Properties predicted by machine learning.

[ML-HSE06 + SOC] ZnSe/Al0.0625Ga0.9375As on GaAs(110) (remark: this method failed a lab check): electron barrier from the first layer into the second = -0.01 eV
[ML-r2SCAN+rVV10] P4/nmm BaHCl (001)/P21/m TiS3 (001) interface (remark: this method failed a lab check): work of separation = 0.25 J/m²
[ML-r²SCAN] BaIr2Ge2 (space group P4/nmm, #129): bulk modulus = 119 GPa
[ML-r²SCAN] Co4Rh3Cr2Nb3O16(001) surface (space group P2, #3): ionization potential = 4.62 eV
[ML-r²SCAN] FeZnW glass (atomic ratio Fe:Zn:W = 52:27:21) (remark: a learned potential made the glass): density = 10.74 g/cm³
[ML-HSE06 + SOC] interface of InAs1−xSbx (x = 0.125) with AlAs1−xSbx (x = 0.75) (substrate: AlSb(001)) (remark: this method failed a lab check): electron barrier from the first layer into the second = 1.22 eV
[ML-r²SCAN] Al3Zr on amorphous Al2O3 with 4.5 O/nm² between them (remark: a learned potential made the glass): unrelaxed work of separation = 2.33 J/m²
[ML-HSE06 + SOC] interface of GaAs1−xPx (x = 0.0625) with In0.1875Al0.8125As0.625P0.375 (substrate: GaP0.8125Sb0.1875(001)) (remark: this method failed a lab check): hole barrier from the first layer into the second = 0.57 eV
[ML-r2SCAN+rVV10 with HSE06 band edges] Pm-3m TmMg (111) contact to Pm-3m SrTiO3 (100) (remark: this method failed a lab check; 4f levels left out): electron barrier = 0.09 eV
[ML-r2SCAN+rVV10] Al–P–Li–O glass (27.9 at.% Al, 7 at.% P, 3.9 at.% Li and 61.2 at.% O) (remark: a learned potential made the glass): formation energy = -3.02 eV/atom
[ML-r²SCAN] Sc2TaC (space group C2221, #20): formation energy = -0.40 eV/atom
[ML-r²SCAN] interface between PbAl and a-HfO2 (remark: a learned potential made the glass): unrelaxed work of separation = 1.20 J/m²
[ML-HSE] AgCoPO4 (space group I-4), Ag on P's site (remark: further charges may be stable): transition level above valence band (0/-1) = 1.12 eV
[ML-r²SCAN] MnCu4Al(001) surface (space group Pmma, #51): work function = 4.54 eV
[ML-r²SCAN] WLa glass (atomic ratio W:La = 84:16) (remark: a learned potential made the glass): density = 14.74 g/cm³
[ML-HSE06 with spin-orbit coupling] Tl2Zn3S4 (space group Ibam): predicted band gap = 2.14 eV